Surrogate-model predictions

Within ML-estimated r2SCAN+rVV10, hexagonal Sc2O2S(0001) on top of cubic MgO(100) is found to have a work of separation W_sep of 0.89 J/m2.
Within ML-estimated r2SCAN+rVV10, orthorhombic Fe3C(010) on top of hexagonal Zn(0001) is found to have a work of separation W_sep of 3.28 J/m2.
a Ga(010) coating on MgSiN2(100) was studied in ML-estimated r2SCAN+rVV10 (remark: this method failed its lab check), where its work of separation W_sep equals 1.86 J/m2.
Within ML-estimated r2SCAN+rVV10, hexagonal AlB2(10-11) on top of orthorhombic YSi(010) is found to have a work of separation W_sep of 2.11 J/m2.
Within ML-estimated r2SCAN+rVV10, Fm-3m SrS(100) on R-3m CuRhO2(01-12) is found to have a work of separation W_sep of 1.14 J/m2.
cubic BaF2(111) on top of orthorhombic Sn2S3(001) was studied in ML-estimated r2SCAN+rVV10, where its work of separation W_sep equals 0.3 J/m2.
rhombohedral Ti8C5(01-12) on top of cubic CaTe(100) was studied in ML-estimated r2SCAN+rVV10 (remark: this method failed a lab check: work of separation), where its work of separation W_sep equals 1.01 J/m2.
Within ML-estimated r2SCAN+rVV10, a CuZn(110) coating on LaScO3(010) (remark: this method failed a lab check: a work of adhesion's change between two substrates) is found to have a work of separation W_sep of 1.37 J/m2.